# Output of a DFT surrogate for real and hypothetical materials (not calculations)

When the LaGaO$_{3}$/Ba$_{0.5}$Pb$_{0.5}$Hf$_{0.25}$Ti$_{0.75}$O$_{3}$ heterojunction, (001) orientation, at the in-plane lattice constant of LaScO$_{3}$ is calculated with an ML model of a dielectric-dependent hybrid+SOC (remark: this method failed a lab check), the E$_{v}$(first layer) - E$_{v}$(second layer) is -0.57 eV.
We ran ML-r2SCAN+rVV10 on amorphous Sn17As14Se56S13 (remark: a learned potential made the glass) and found that its density ρ is 4.45 g/cm3.